Machine-learning estimates, not calculations

ML-estimated r2SCAN+rVV10 predicts that Cu3Au-type NbIr3 (100) covered by tetragonal ZrSiS (001) has a work of separation per unit area of 2.5 J m-2.